Estimates, from a fitted model

# ML-estimated volume per atom [Å³]; ML-estimated thermal conductivity [W/m·K]; ML-estimated Young's modulus [GPa]; ML-estimated bulk modulus B [GPa]
HfGeO3 14.45, 5.2, 113, 70
CaAl2Si2H4S10 19.58, 1.5, 41.3, 26
K2RhCl3O5F3 17.11, 1.1, 24.7, 18
In8SbAuI9 37.0, 0.37, 22.2, 20
SrGeSe3 27.6, 0.8, 43.3, 35
CaRh2P4O14 11.93, 4.2, 127, 77
KHP2S6 22.8, 1.3, 18.9, 13
KSiPtF7 14.02, 1.4, 38.8, 31
K2H2SeO5 14.63, 1.1, 27.4, 23
TeH5C6N2O7 10.86, 1.9, 24.9, 17
GaMnCs2F7 16.89, 1.3, 58, 50
NbCu3 13.30, 41, 160, 160
H5PdP4SeO3F3 14.60, 1.6, 20.0, 14
MnNaH8N4 [P21/c] 9.68, 2.4, 36.4, 24
MgHo6Y2S13 22.1, 1.3, 91, 80
Eu2Ag4AlF 21.2, 14, 60, 58
Er3S3.92O0.08 21.8, 3.3, 101, 90
ZnH6C3N2Cl2 12.16, 1.6, 19.3, 15
Er2I4O13 15.00, 1.2, 60, 42
Tl2P4O2N2H2S 16.99, 1.2, 38.5, 26
CsTi0.19W1.81O6 15.65, 1.6, 100, 77
Ga5La3GeO14 13.02, 1.8, 136, 140
Au6Ni3Fe2Ba2F34 14.72, 1.3, 41.1, 30
NaTe3Br 33.1, 0.60, 21.2, 18
AgV2Pr2O [C2/m] 19.27, 1.9, 93, 90
TmB2ClO4 12.61, 4.3, 111, 90
Sr2CoS6H6 16.28, 1.4, 43.4, 33
IrLuRu 17.11, 11, 197, 210
SrGe2S5 24.2, 1.4, 46.8, 35
MnNd 24.0, 6.4, 50, 45
CoSb3Tb [Pbcm] 22.8, 7.4, 118, 90
BeLi2GeO4 9.44, 10, 156, 100